Sr(111) bonded to Hf-terminated SrHfO3(010) was studied in ML-r2SCAN+rVV10 (remark: this method failed a lab check), where its work of separation equals 1.41 J/m².
Within ML-r2SCAN, the BGeO8W2 (0 0 1) surface (P-1) is found to have a surface energy of 0.43 J/m2.